Rough figures, taken from calculations and perturbed at random

polar orthorhombic HfO2, Y substituting for Hf directly beside a vacant O site by approximate HSE06 => charge-neutral pair binding energy 4.22 eV
silicon, extra, interstitial Co atom by approximate HSE06 => position of the +1/0 level above the VBM 1.36 eV
SiC [P63mc], interstitial Hf diffusion, 4H, charge +4 by approximate HSE06 => migration energy (within the (0 0 1) plane) 2.08 eV
Hf0.5Zr0.5O2 in hafnia's polar orthorhombic form, with Hf and Zr in alternate (001) planes, nearest-neighbour pair of Y substituting for Hf and the Y-on-Hf substitution by approximate HSE06 => ε(0/-2) measured down from the conduction band edge 4.93 eV
β-Ga2O3 [C2/m], Mg-on-Ga substitution with Ca at a site normally held by Ga as its nearest neighbour by approximate HSE06 => binding energy (positive if they attract) (between neutral defects) -0.42 eV
alpha-Al2O3 [R-3c], nearest-neighbor pair of a Zn_Al substitution and a Ge_Al substitution by approximate HSE06 (remark: some electrons of Ge_Al–Zn_Al(-4) may be the host's own; Ge_Al–Zn_Al(-4) may not be converged; some electrons of Ge_Al(-3) may be the host's own) => binding energy (positive if they attract) (Ge_Al(-3) + Zn_Al(-1) → Ge_Al–Zn_Al(-4)) -1.2 eV
wurtzite GaN [P63mc], nearest-neighbour pair of the C_Ga substitutional defect and a vacancy left by a missing Ga atom by approximate HSE06 => binding energy (attraction positive) for C_Ga(+1) + v_Ga(+1) → C_Ga–v_Ga(+2) 1.43 eV
GaAs, K_i^+1, zinc-blende by approximate HSE06 => kinetic barrier to long-range diffusion (in all three dimensions) 0.75 eV